Compound  Space group  System  Theory  Remark  Result
Zn₆CrTe₈  Fm3̄m, #225  -  ML-r2SCAN  without LO-TO splitting  highest Γ-point phonon frequency 193 cm^-1
Cu₃Au(111) on a CaMoO₄(112) (scheelite type) substrate  -  -  ML-r2SCAN+rVV10  this method failed a lab check  work of separation (WoS) 0.64 J/m²
zinc diphosphate  C2/m, #12  N_O center, in the growth that favours it most  ML-r2SCAN with HSE06 band edges  further charges may be stable  midgap formation energy 1.06 eV
a-Sb₉Si₈Te₆₅S₁₈  -  -  an ML model of a learned potential  -  ρ 5.00 g/cc